A fitted model's guesses for materials that may not exist (not first-principles results):

## a-Sc<sub>0.6</sub>Zn<sub>0.4</sub>O<sub>1.3</sub>–GaN interface
ML-r²SCAN with hybrid band edges results
remark: a learned potential made the glass; this method failed a lab check
electron barrier: 0.98 eV

## a-Ga<sub>0.8</sub>Si<sub>0.2</sub>O<sub>1.6</sub>–SiGe interface
ML-r²SCAN with hybrid band edges results
remark: a learned potential made the glass; this method failed a lab check
electron barrier: 0.24 eV

## a-ScO<sub>1.29</sub>P<sub>0.14</sub>–ML MoS<sub>2</sub> interface
ML-r²SCAN with hybrid band edges results
remark: a learned potential made the glass; this method failed a lab check
electron barrier: 2.79 eV

## a-B<sub>0.8</sub>Dy<sub>0.2</sub>Se<sub>1.5</sub>–ML MoS<sub>2</sub> interface
ML-r²SCAN with hybrid band edges results
remark: a learned potential made the glass; this method failed a lab check; 4f levels left out
electron barrier: 1.76 eV

## a-Si<sub>0.7</sub>Ta<sub>0.3</sub>O<sub>1.31</sub>N<sub>0.56</sub>–ML WS<sub>2</sub> interface
ML-r²SCAN with hybrid band edges results
remark: a learned potential made the glass; this method failed a lab check
electron barrier: 1.14 eV

## a-Zr<sub>0.6</sub>Nb<sub>0.4</sub>O<sub>2.2</sub>–4H-SiC interface
ML-r²SCAN with hybrid band edges results
remark: a learned potential made the glass; this method failed a lab check
electron barrier: -0.10 eV

## a-Si<sub>0.9</sub>Mg<sub>0.1</sub>O<sub>1.9</sub>–ML WS<sub>2</sub> interface
ML-r²SCAN with hybrid band edges results
remark: a learned potential made the glass; this method failed a lab check
electron barrier: 2.61 eV

## amorphous In2Si2O7 on monolayer MoTe2
ML-r²SCAN with hybrid band edges results
remark: a learned potential made the glass; this method failed a lab check
electron barrier: -0.14 eV